Surrogate-model predictions

Pm-3m TiIr3 (110)/Fm-3m Ac (111) was studied in ML-estimated r²SCAN+rVV10, where its work of separation equals 3.96 J/m². the HfO2 (001) (tetragonal zirconia type)–Hf (0001) interface was studied in ML-estimated r²SCAN+rVV10 (remark: this method failed a lab check: a work of adhesion's change between two substrates), where its work of separation equals 2.42 J/m². Within ML-estimated r²SCAN+rVV10, the Ga2O3 (11−20) (corundum type)–K (110) interface (remark: this method failed a lab check: a work of adhesion's change between two substrates) is found to have a work of separation of 1.1 J/m². Within ML-estimated r²SCAN+rVV10, Fm-3m Al (100)/P63/mmc PdTe (10-10) is found to have a work of separation of 1.8 J/m². Within ML-estimated r²SCAN+rVV10, TiN(001) on CaMoO4(112) (scheelite structure) (remark: this method failed a lab check: a work of adhesion's change between two substrates) is found to have a work of separation of 0.83 J/m². Within ML-estimated r²SCAN+rVV10, Pm-3m HoTl(110) on Ibam Ti6Ge5(110) is found to have a work of separation of 2.38 J/m². P63/mmc Cd(0001) on P63/mmc Cr2AlC(0001) was studied in ML-estimated r²SCAN+rVV10, where its work of separation equals 2.56 J/m². P4/mmm FeNi (100)/C2/m AlNbO4 (001) was studied in ML-estimated r²SCAN+rVV10 (remark: this method failed a lab check: work of separation), where its work of separation equals 0.97 J/m². the CrB-structured TaB (111)–Sb (0001) interface was studied in ML-estimated r²SCAN+rVV10 (remark: this method has passed no lab check, and failed one on pairs that react), where its work of separation equals 1.48 J/m². Fm-3m Ag(100) on P63mc BeO(11-20) was studied in ML-estimated r²SCAN+rVV10 (remark: this method failed a lab check: work of separation), where its work of separation equals 0.53 J/m². Pm-3n Mo3Ga(110) on Pnma Sr3SiO(100) was studied in ML-estimated r²SCAN+rVV10 (remark: this method failed a lab check: work of separation), where its work of separation equals 2.36 J/m². Pm-3m Ti3InN(100) on Fm-3m LiH(100) was studied in ML-estimated r²SCAN+rVV10 (remark: this method failed a lab check: work of separation), where its work of separation equals 1.83 J/m². Pnma PdSi (111)/P-6m2 TaN (10-10) was studied in ML-estimated r²SCAN+rVV10, where its work of separation equals 1.84 J/m². Within ML-estimated r²SCAN+rVV10, P21/m TiS3 (101)/Immm K2PtS2 (001) is found to have a work of separation of 0.41 J/m². Within ML-estimated r²SCAN+rVV10, P41212 TeO2 (100)/P63/mmc SrAgP (10-10) is found to have a work of separation of 0.84 J/m². the rock salt-structured VC (001)–Pt (111) interface was studied in ML-estimated r²SCAN+rVV10 (remark: this method has passed no lab check, and failed one on pairs that react), where its work of separation equals 3.09 J/m². P63/mmc Ti2GaN (0001)/Fm-3m Au (110) was studied in ML-estimated r²SCAN+rVV10, where its work of separation equals 4.22 J/m². Pm-3m ZrRu (100)/Pm-3n Mo3Si (100) was studied in ML-estimated r²SCAN+rVV10, where its work of separation equals 4.77 J/m². P63/mmc Be (0001)/Pm-3m BaMoO3 (100) was studied in ML-estimated r²SCAN+rVV10, where its work of separation equals 1.78 J/m². Within ML-estimated r²SCAN+rVV10, Fm-3m Th (111)/Fm-3m Mg2Ge (110) (remark: this method failed a lab check: work of separation) is found to have a work of separation of 1.74 J/m². R-3c LaCuO3(10-14) on Fm-3m Mg2Si(110) was studied in ML-estimated r²SCAN+rVV10 (remark: this method failed a lab check: work of separation), where its work of separation equals 3.6 J/m². C2/m HgCdO2 (100)/P-3m1 Sm2O2S (0001) was studied in ML-estimated r²SCAN+rVV10, where its work of separation equals 0.99 J/m². P63/mmc Ti (10-10)/P63/mmc La (0001) was studied in ML-estimated r²SCAN+rVV10, where its work of separation equals 2.75 J/m². Au(111) on Nb2O5(110) (B-type pentoxide structure) was studied in ML-estimated r²SCAN+rVV10 (remark: this method failed a lab check: a work of adhesion's change between two substrates), where its work of separation equals 0.68 J/m². Within ML-estimated r²SCAN+rVV10, R-3m PdCoO2 (01-12)/P-4m2 InGaP2 (100) [zincblende (110)] (remark: this method failed a lab check: work of separation) is found to have a work of separation of 1.16 J/m². Within ML-estimated r²SCAN+rVV10, P63/mmc Hf (10-10)/F-43m AgI (100) (remark: this method failed a lab check: work of separation) is found to have a work of separation of 1.89 J/m². Pm-3m Cu3Au(100) on Fd-3m Bi2Ru2O7(100) was studied in ML-estimated r²SCAN+rVV10, where its work of separation equals 1.73 J/m². P-3m1 SrZn2P2 (0001)/Fm-3m CaS (100) was studied in ML-estimated r²SCAN+rVV10, where its work of separation equals 0.63 J/m². Within ML-estimated r²SCAN+rVV10, the thortveitite-structured Y2Si2O7 (111)–Ir (001) interface (remark: this method failed a lab check: a work of adhesion's change between two substrates) is found to have a work of separation of 1.32 J/m². I4/m Hf5Te4 (110)/Pnma PbCl2 (001) was studied in ML-estimated r²SCAN+rVV10 (remark: this method failed a lab check: work of separation), where its work of separation equals 0.59 J/m². Within ML-estimated r²SCAN+rVV10, P-421m BaS3 (100)/R-3m RbLuSe2 (11-20) is found to have a work of separation of 0.55 J/m². I4/mcm W2B (101)/Fm-3m KCl (100) was studied in ML-estimated r²SCAN+rVV10 (remark: this method failed a lab check: work of separation), where its work of separation equals 0.54 J/m².